Machine-learning estimates, not calculations

P63/mmc Hf(0001) on P4/nmm TaMoN(001); ML-r2SCAN+rVV10; work of separation 3.1 J m-2
P-3m1 TiTe2(0001) on Pa-3 CuS2(110); ML-r2SCAN+rVV10; work of separation 0.25 J m-2
P6222 NbGe2(10-11) on P63/mmc Cr2AlC(0001); ML-r2SCAN+rVV10; work of separation 4.1 J m-2
TiB(101) with a Re(0001) overlayer; ML-r2SCAN+rVV10 (remark: this method has passed no lab check, and failed one on pairs that react); work of separation 4.54 J m-2
film of hexagonal TaS₂(0001) on α-Ga(001); ML-r2SCAN+rVV10; work of separation 0.85 J m-2
film of trigonal Sc₂C(011̄1) on monoclinic Ni₅Ge₃(110); ML-r2SCAN+rVV10; work of separation 2.98 J m-2
film of hexagonal Hf(101̄1) on H-phase Ti₂AlN(0001); ML-r2SCAN+rVV10; work of separation 4.17 J m-2
film of layered perovskite Ca₃Ti₂O₇(100) on cubic CuCl(100); ML-r2SCAN+rVV10; work of separation 0.96 J m-2
film of D88 Ti₅Si₃(0001) on MAX-phase V₂GaC(0001); ML-r2SCAN+rVV10; work of separation 4.75 J m-2
P6/mmm NbB2(10-11) on C2/m BaBiO3(10-1); ML-r2SCAN+rVV10 (remark: this method failed a lab check: work of separation); work of separation 2.75 J m-2
film of NaCl-type InTe(100) on cubic MgPd(110); ML-r2SCAN+rVV10; work of separation 1.34 J m-2
diamond-type C(111) with an Os(0001) overlayer; ML-r2SCAN+rVV10 (remark: this method failed its lab check); work of separation 2.68 J m-2
Cmcm Nb2B3(010) on F-43m BeTe(110); ML-r2SCAN+rVV10 (remark: this method failed a lab check: work of separation); work of separation 2.1 J m-2
P63/mmc Ti3SiC2(10-12) on P63/mmc Hf(10-10); ML-r2SCAN+rVV10; work of separation 3.99 J m-2
film of cubic HoTl(110) on face-centered cubic Ni(111); ML-r2SCAN+rVV10; work of separation 3.21 J m-2
I4/mmm NbGa3(112) on Cmcm InPO4(011); ML-r2SCAN+rVV10 (remark: this method failed a lab check: work of separation); work of separation 1.42 J m-2
LaGaO₃(010) with an Ir(111) overlayer; ML-r2SCAN+rVV10 (remark: this method failed a lab check: a work of adhesion's change between two substrates); work of separation 2.21 J m-2
film of hexagonal Hf(101̄0) on rhombohedral NaLuS₂(0001); ML-r2SCAN+rVV10 (remark: this method failed a lab check: work of separation); work of separation 0.81 J m-2
film of CrB-type NiB(111) on body-centered cubic Mo(110); ML-r2SCAN+rVV10; work of separation 4.9 J m-2
film of orthorhombic Ba₂ZnAs₂(110) on monoclinic PbTi₃O₇(001); ML-r2SCAN+rVV10; work of separation 0.9 J m-2
film of cubic ZrRu(100) on cubic TiCoSb(110); ML-r2SCAN+rVV10 (remark: this method failed a lab check: work of separation); work of separation 3.58 J m-2
film of TaN(101̄0) [P6̄2m] on ζ-Fe2N-type W₂C(010); ML-r2SCAN+rVV10; work of separation 5.08 J m-2
film of hexagonal Nb₂AlC(0001) on rhombohedral Pt₃Te₄(0001); ML-r2SCAN+rVV10; work of separation 2.72 J m-2
film of sulvanite-type Cu₃TaTe₄(100) on tetragonal Cu₂ZnSiTe₄(001); ML-r2SCAN+rVV10; work of separation 0.82 J m-2
film of tetragonal CuAu(110) on cubic TiIr₃(111); ML-r2SCAN+rVV10; work of separation 3.64 J m-2
film of B2 NdCd(100) on cubic TiW(110) [bcc (110)]; ML-r2SCAN+rVV10; work of separation 2.83 J m-2
film of monoclinic CuAl(001) on cubic Xe(100); ML-r2SCAN+rVV10 (remark: this method failed a lab check: work of separation); work of separation 0.25 J m-2
film of hexagonal ZrNi₃(0001) on hexagonal BN(0001); ML-r2SCAN+rVV10 (remark: this method failed a lab check: work of separation); work of separation 0.55 J m-2
film of B1 KI(100) on hexagonal CdS(112̄0); ML-r2SCAN+rVV10; work of separation 0.43 J m-2
film of tetragonal MoO₂(101) on orthorhombic CaNb₂O₄(010); ML-r2SCAN+rVV10 (remark: this method failed a lab check: work of separation); work of separation 1.92 J m-2
film of cubic Ir(110) on cubic Laves phase HfMo₂(110); ML-r2SCAN+rVV10; work of separation 6.88 J m-2
Be(0001) on TaN(10−10) (tungsten carbide structure); ML-r2SCAN+rVV10 (remark: this method has passed no lab check, and failed one on pairs that react); work of separation 1.91 J m-2